Properties predicted by machine learning for real and hypothetical materials.

ML-r2SCAN meta-GGA run on RbK2In3F12 in R-3m finished: hole effective mass in the ab plane = 15 m_0
ML-r2SCAN meta-GGA run on trigonal RbFeNO₆ in P312 finished: hole effective mass in the ab plane = 10 m_0
ML-r2SCAN+rVV10 run on RbCd2GaTe4 in I-42m finished: hole effective mass in the ab plane = 0.6 m_0
ML-r2SCAN meta-GGA run on RbInO2 in R-3m finished: hole effective mass in the ab plane = 2.2 m_0
ML-r2SCAN meta-GGA run on BaAg2Te2 in I4/mmm finished: hole effective mass in the ab plane = 0.7 m_0
ML-r2SCAN meta-GGA run on CsInOs2O8 in P-3m1 finished: hole effective mass in the ab plane = 9 m_0
ML-r2SCAN meta-GGA run on tetragonal YPaN₂S in I4mm finished: hole effective mass in the ab plane = 0.6 m_0
ML-r2SCAN meta-GGA run on Gd4Cu4O4Se3Cl in P4mm finished: hole effective mass in the ab plane = 1.1 m_0
ML-r2SCAN meta-GGA run on trigonal K₃YP₂O₈ in P3̄m1 finished: hole effective mass in the ab plane = 7 m_0
ML-r2SCAN+U run on CaNi6VF8 in P4/mmm finished: hole effective mass in the ab plane = 8 m_0
ML-r2SCAN+rVV10 run on Sr2SeF2 in I4/mmm finished: hole effective mass in the ab plane = 0.7 m_0
ML-r2SCAN meta-GGA run on tetragonal CaBe₂N₂ (calcium beryllium nitride) in I4/mcm finished: hole effective mass in the ab plane = 1.4 m_0
ML-r2SCAN meta-GGA run on BaLuGe4N7 in P63mc finished: hole effective mass in the ab plane = 5 m_0
ML-r2SCAN+U+rVV10 run on trigonal Ti₃SFCl₆ in P3m1 finished: hole effective mass in the ab plane = 7 m_0
ML-r2SCAN+rVV10 run on tetragonal Mg₄Te₃S in P4̄m2 finished: hole effective mass in the ab plane = 0.8 m_0
ML-r2SCAN+U run on MgGeSO6 in P-31c finished: hole effective mass in the ab plane = 9 m_0